{"formula": "SrCuBi₂", "sg": "I4/mmm", "case": "(103) surface plane", "xc": "ML-DFT-PBEsol", "surface energy [J/m2]": 0.5}